We used a machine-learned model to estimate what the named method would give for every value below; these are not calculations or measurements. Some random noise has been added.

The short answer is that the estimated r2SCAN dopant segregation energy (positive if the dopant prefers the semiconductor interior to every interface site) for the VN (rock salt)/Si(001) heterointerface hosting Zn substituting for Si (remark: an idealized interface) is about -0.93 eV.
Property: binding energy (drop in energy from two distant neutral defects to one neutral pair); system: vanadium substituting for Ge directly beside substitutional Cd in Ge (Fd-3m); estimated HSE06 value: 0.8 eV.
The cumulative binding energy that estimated HSE06 assigns to a complex of one vacancy and two As and one N on adjoining lattice sites in Si (Fd-3m) (remark: all defects neutral) is about 6.3 eV.
With the estimated r2SCAN functional, the interfacial segregation energy for Te occupying one Si site at the interface of Li on Si(001) (remark: an idealized interface) works out to about -4.8 eV.
For the neutral-pair binding energy (positive when the pair is more stable than its separate neutral parts) for a single Sc atom replacing Si and a single In atom replacing Si in adjacent positions in the 4H-SiC lattice, the estimated HSE06 value is about -0.20 eV.
With estimated HSE06, the pairing energy (isolated neutral defects minus neutral pair, positive if bound) for interstitial Zr with interstitial C as its nearest neighbour in zinc-blende InP is about 2.5 eV.
Within the estimated r2SCAN approximation, the segregation energy (energy change on moving the dopant from inside the semiconductor to its most stable interface site) for the Ni/Si(001) interface with an extra F atom between lattice sites (remark: an idealized interface) takes the value -1.9 eV.
Our estimated HSE06 estimate of the complex binding energy (sum of the two neutral formation energies minus that of the neutral pair) for the Co_i defect and a single Ca atom replacing Zn on neighbouring sites in ZnSe is 0.1 eV.
The relaxed separation work (lower of the values for leaving the impurity on the film or on the substrate) that estimated r2SCAN assigns to a layer of Ga(010) on a substrate of WSi2(101) (molybdenum disilicide structure) with F impurities at 6.2e14 cm⁻² sandwiched between them (remark: not checked against measurements) is 1.0 J/m2.
